Surrogate-model predictions

## cubic BAs in F-43m, interstitial Fe next to interstitial vanadium (V, which isn't a vacancy)
estimated HSE06 results
E_bind (> 0 is attractive) for neutral pair from neutral constituents: 0.79 eV

## bixbyite In2O3 in Ia-3, As_O substitutional defect directly beside one Ca atom in place of a host In atom
surrogate HSE06 results
remark: shallow levels aren't counted
transition level above valence band (0/-1): 2.52 eV

## Ga2O3 in C2/m, migration of interstitial molybdenum, β-phase, charge +3
estimated HSE06 results
hopping barrier for long-range diffusion: 1.52 eV

## baddeleyite-type HfO2, complex of Cd at a Hf site and a Li atom at an interstitial site
estimated HSE06 results
pair binding energy (Cd_Hf(-2) + Li_i(+1) → Cd_Hf–Li_i(-1)): 1.03 eV

## 4H-SiC, nearest-neighbour pair of the F_i defect and La at a site normally held by C
surrogate HSE06 results
remark: shallow levels aren't counted
transition level above valence band (+2/+1): 1.11 eV

## hexagonal La2O3, substitutional carbon on the lanthanum sublattice next to fluorine in place of one oxygen atom
surrogate HSE06 results
pair binding energy (C_La(+2) + F_O(+1) → C_La–F_O(+3)): 0.32 eV

## zinc-blende ZnS, Al_Zn-Y_Zn complex
estimated HSE06 results
binding energy with pair and constituents neutral: 0.77 eV

## alpha-quartz SiO2 in P3221, single Te atom replacing O and a single K interstitial side by side
ML-predicted HSE06 results
complex binding energy with E_F at the conduction band's bottom: 1.11 eV

## cubic Sc2O3, W at a site normally held by Sc immediately neighbouring Cu substituting for Sc
ML-estimated HSE06 results
remark: shallow levels aren't counted
ε(+2/+1) − E_V: 2.2 eV

## rhombohedral LiTaO3, 0 state of Fe on interstitial sites
surrogate r2SCAN results
kinetic barrier to long-range diffusion: 0.79 eV

## InGaZnO4 in P2/m, complex of substitutional Be on the In sublattice and Sn substituting for Zn, an ordered alloy
ML-predicted HSE06 results
Fermi-level-dependent binding energy at the conduction band's bottom: 0.82 eV

## diamond cubic Si in Fd-3m, Pd_Si substitutional defect and the Bi_Si substitutional defect on neighbouring sites
ML-HSE06 results
remark: shallow levels aren't counted
0/-1 level relative to the VBM: 0.88 eV

## zinc-blende ZnSe, Hf_i with charge +4
ML-estimated r2SCAN results
rate-limiting migration barrier: 1.6 eV

## TiO2 in P42/mnm, H interstitial in the -1 charge state, rutile
ML-r2SCAN results
migration barrier: 0.69 eV

## zinc-blende GaP, Ca on the Ga site paired with a Ga vacancy [-4]
surrogate r2SCAN results
hopping barrier for long-range diffusion: 2.23 eV

## wurtzite AlN, one C atom in an interstitial position directly beside one O atom in place of a host N atom
ML-predicted HSE06 results
binding energy (positive if they attract) (O_N(+1) + C_i(+2) → O_N–C_i(+3)): -1.21 eV